Throughout this document, values are a machine-learned model's estimates of what the named functional would produce, not calculations or measurements. Some random noise has been added.

Estimated hybrid DFT (HSE06) predicts the association energy (neutral pair from neutral constituents, positive = bound) for a defect pair of hydrogen at an interstitial site and substitutional lanthanum in diamond-cubic germanium to be about 1.9 eV.
With the estimated hybrid DFT (HSE06) functional, the E$_{bind}$ for neutral defects (positive if bound) for the hafnium-barium pair (Hf$_\text{i}$–Ba$_\text{Si}$) in zinc-blende Si$_{0.5}$Ge$_{0.5}$ (an ordered alloy) works out to 2.7 eV.
Estimated relaxed separation work (lower of the values for leaving the impurity on the film or on the substrate) for an interface holding Al impurities at 1.3e15 cm⁻² between Ni(001) and RuO2(110) (remark: not checked against measurements) (estimated DFT (r2SCAN)): 3.3 J/m^2.
Using estimated hybrid DFT (HSE06), we find that the pair binding energy for neutral defects (positive means attraction) for a lanthanum–titanium defect pair (La(In)–Ti(i)) in bixbyite In2O3 (Ia-3) is about 0.73 eV.
For reference, the estimated r2SCAN+rVV10 work of separation after relaxation for Au(111) deposited over 4.4 atoms of S per square nanometre on SrO-terminated SrTiO3(001) (remark: this method failed a lab check: a work of adhesion's change between two substrates) is 0.6 J/m^2.
Turning to interstitial Au next to interstitial Cr in cubic Sc2O3 (Ia-3), the estimated hybrid DFT (HSE06) complex binding energy (neutral defects, isolated defects minus complex) amounts to 2.7 eV.
Within estimated hybrid DFT (HSE06), the interstitial-to-cluster binding energy for germanium containing one Ni atom in an interstitial position attached to a vacancy whose nearest neighbours include two In (remark: all defects neutral) comes to about 2.5 eV.
Turning to a substitutional B atom at the buried interface of Ni5Ga3 (relaxed from COD 1523251)-covered Si(111) (remark: an idealized interface), the estimated DFT (r2SCAN) interface segregation energy (lowest-energy interface site minus semiconductor bulk site) amounts to -0.1 eV.
The estimated DFT (r2SCAN) relaxed interfacial work of separation for Ba(110)/TiN(110) with C at a coverage of 0.67 ML between film and substrate (remark: not checked against measurements) is about 2.2 J/m^2.
Going by estimated hybrid DFT (HSE06), the Eb for neutral defects (> 0 is attractive) for the P-Sr pair (P_{Ge}–Sr_{Ge}) in zinc-blende Si₀.₅Ge₀.₅ (F-43m, cubic, ordered alloy) should be 1.47 eV.
When the Au(111)/O-terminated PtCoO2(0001) interface with B at a coverage of 0.57 ML (remark: this method has passed no lab check, and failed one on pairs that react) is treated with estimated r2SCAN+rVV10, the relaxed work of separation (impurity left on the energetically preferred surface) is 2.40 J/m^2.
The estimated DFT (r2SCAN) work of separation after relaxation for Pd(111)/BeO(10-10) with 1.1e15 B atoms per square centimetre between film and substrate (remark: not checked against measurements) is 0.34 J/m^2.
For the pair binding strength (energy by which the neutral pair lies below its separate neutral constituents) for one Ag atom adsorbed on the sheet and Sb at a site normally held by S in adjacent positions in the 1L MoS2 lattice, the estimated hybrid DFT (HSE06) value is 1.5 eV.
